Nb2NiRuSn2 [I-42d]; ML-r²SCAN; static dielectric constant 36
FeLa2N3 [P3_2]; ML-r²SCANh; static dielectric constant 32
CdGaAlSiAs4 [I-4]; ML-r²SCANh; static dielectric constant 12
AtBiO2Pb [P-1]; ML-r²SCAN; static dielectric constant 30
BeCdS2 [Pmn2_1]; ML-r²SCAN; static dielectric constant 9
F9K6LiNb4O9 [P2_1]; ML-PBE0; static dielectric constant 23
barium aluminum sulfide [Cccm]; ML-r²SCAN; static dielectric constant 8
BiF5KNa [Pccm]; ML-r²SCAN; static dielectric constant 8